Compound & Symmetry & Method & C44 [GPa] \\
\hline
Ca₂MnSb₂ & Immm & ML-r2SCAN & 16.0 \\